Calculated results with some random noise added

crystal; system; functional; result
polar orthorhombic HfO2; Y replacing a Hf atom paired with a missing O atom; approximate HSE06; binding energy for Y_Hf(-1) + v_O(+2) → Y_Hf–v_O(+1) 0.56 eV
4H-SiC; first-neighbour pair formed by the V_C defect and substitutional N on the C site; approximate HSE06; energy lowering upon pairing, N_C(+1) + v_C(0) → N_C–v_C(+1) 0.15 eV